These calculated values have been blurred a little, so none is exact

At the approximate HSE06 level, one O atom in an interstitial position paired with Mg at a site normally held by Si at nearest-neighbour distance in β-Si3N4 (remark: Mg_Si–O_i can rearrange into a lower defect) shows a stabilization energy of the pair in Mg_Si(-1) + O_i(0) → Mg_Si–O_i(-1) of 0.99 eV.
At the approximate HSE06 level, a nearest-neighbor pair of nitrogen replacing an oxygen atom and hafnium substituting for gallium in β-Ga2O3 (C2/m) shows a binding energy of the +2 complex of -0.87 eV.
At the approximate HSE06 level, a complex of Be replacing an Al atom and a Be_Al substitution in wurtzite AlN shows a binding energy of the -2 complex of -0.41 eV.
According to approximate HSE06, Al on Y's site next to Si on Y's site in bixbyite Y2O3 has a binding energy of the complex formed via Al_Y(+1) + Si_Y(+1) → Al_Y–Si_Y(+2) of 0.98 eV.
At the approximate HSE06 level, a complex of Y at a site normally held by Hf and substitutional Ga on the Hf site at nearest-neighbour separation in HfZrO4 (Pc) (an ordered alloy) (remark: some electrons of Ga_Hf–Y_Hf(-4) may be the host's own; the host may rearrange around Ga_Hf–Y_Hf(-4); some electrons of Ga_Hf(-3) may be the host's own; the host may rearrange around Ga_Hf(-3)) shows an equilibrium binding energy at the conduction band's bottom of -0.21 eV.
At the approximate HSE06 level, the La_Sr-Na_Sr complex in antiferrodistortive SrTiO3 (remark: sensitive to the host's soft mode; the perfect host can distort, which the reference lacks) shows a pair binding energy for a Fermi level at the conduction band's bottom of -0.16 eV.
According to approximate HSE06, the O monovacancy next to a vacancy left by a missing Hf atom in polar orthorhombic HfO2 (remark: v_Hf(-4) may not be converged; v_Hf can rearrange into a lower defect) has a stabilization energy of the pair in v_Hf(-4) + v_O(+2) → v_Hf–v_O(-2) of 2.72 eV.
According to approximate HSE06, a complex of the Sn_In substitutional defect and substitutional Zn on the In site at nearest-neighbour separation in bixbyite In2O3 has a charge-conserving binding energy for Sn_In(+1) + Zn_In(0) → Sn_In–Zn_In(+1) of 0.01 eV.
At the approximate HSE06 level, O replacing a N atom paired with substitutional Sc on the Ga sublattice in wurtzite GaN shows a neutral binding energy of -0.16 eV.
At the approximate HSE06 level, a Be_Ga substitution paired with a H interstitial in CuAu-type InGaAs2 (an ordered alloy) shows a binding energy for E_F pinned at mid-gap of 0.64 eV.
At the approximate HSE06 level, the Ga_Al-Ga_Al pair in θ-Al2O3 shows a binding energy (positive if they attract) (between neutral defects) of 0.05 eV.
At the approximate HSE06 level, the nearest-neighbour configuration of interstitial H and a single Ge vacancy in germanium shows a binding energy of the -1 complex of 1.72 eV.